These calculated values have been blurred a little, so none is exact.

For the transition level ε(0/-1) measured from the VBM of the (Sn_Si–Zr_Si) defect complex in quartz (SiO₂) (P3₂21) (remark: the host may rearrange around Sn_Si–Zr_Si(-1)), approximate PBE0 yields 7.07 eV.
Approximate HSE puts the transition level ε(+2/0) measured from the VBM for the (Y_Ca–Hᵢ) defect complex in fluorite CaF₂ (remark: Y_Ca–H_i(+2) is lower with its parts further apart) at about 5.95 eV.
Based on approximate r²SCAN, the transition level ε(0/-2) measured from the VBM for the (Ga_Hf–Ga_Hf) defect complex in monoclinic HfZrO₄ (Pc, compositionally ordered alloy) (remark: the host may rearrange around Ga_Hf–Ga_Hf(0)) is estimated at about 0.7 eV.
Next is C on Si's site next to S on C's site in 4H-SiC (P63mc) (remark: C_Si–S_C can rearrange into a lower defect), where approximate r²SCAN puts the transition level ε(+1/0) measured from the VBM at about 2.2 eV.
Modelling the (Ta_Hf–Y_Hf) defect complex in monoclinic HfZrO₄ (Pc, compositionally ordered alloy) with approximate r²SCAN, one finds that the transition level ε(+1/0) measured from the VBM is about 0.02 eV.
Our approximate HSE estimate of the transition level ε(-1/-2) measured from the VBM for C on N's site next to a vacancy of N in wurtzite AlN (P63mc) is 5.5 eV.
Checked the approximate r²SCAN transition level ε(-1/-2) measured from the VBM for the (Ta_W–V_W) defect complex in tungstenite (WS₂) (P6₃/mmc) and got about 0.4 eV.
If you need the transition level ε(0/-4) measured from the VBM for the (Ca_La–V_La) defect complex in rhombohedral perovskite LaAlO₃ (remark: the host may rearrange around Ca_La–v_La(0); Ca_La–v_La(-4) may not be converged), approximate PBE0 gives 1.85 eV.
The approximate HSE transition level ε(+1/0) measured from the VBM for the (Se_Si–Te_Si) defect complex in diamond cubic Si (Fd3̄m) is about 1.20 eV.
The transition level ε(+2/+1) measured from the VBM for Ge on Si's site next to Mg on Si's site in alpha-quartz SiO2 (P3221) (remark: the host may rearrange around Ge_Si–Mg_Si(+2); the host may rearrange around Ge_Si–Mg_Si(+1)), according to approximate r²SCAN, is -0.43 eV.
